Machine-learning estimates, not calculations

Calculations on potassium at the lanthanum position next to a copper interstitial in hexagonal La2O3 with estimated HSE06 hybrid DFT yield a binding energy (energy released on pairing) for E_F at midgap of 0.5 eV.

With ML-estimated HSE06 hybrid DFT, we obtain for barium at the hafnium position next to bromine at the oxygen position in monoclinic HfO2 (P21/c) (remark: shallow levels aren't counted) a (+1/−1) level relative to the valence band maximum of 1.61 eV.

Calculations on Be on Y's site next to Si on Y's site in cubic Y2O3 (Ia-3) with ML-HSE06 hybrid DFT (remark: shallow levels aren't counted) yield a (+2/+1) level relative to the valence band maximum of 1.15 eV.

With surrogate HSE06 hybrid DFT, we obtain for iron at the indium position next to an indium antisite on the oxygen site in c-In2O3 (remark: shallow levels aren't counted) a (+4/+2) level relative to the valence band maximum of 1.57 eV.